{"formula": "melt-quenched amorphous Se-Ge-Si-As (22 at.% Ge, 14 at.% Si and 11 at.% As, balance Se)", "xc": "ML-r2SCAN+D3", "remark": "a learned potential made the glass", "per-atom formation energy [eV/atom]": -0.19}
{"formula": "tetragonal CuHgPd2 (001)", "sg": "P4/mmm, #123", "xc": "ML-r²SCAN", "vacuum work function [eV]": 4.33}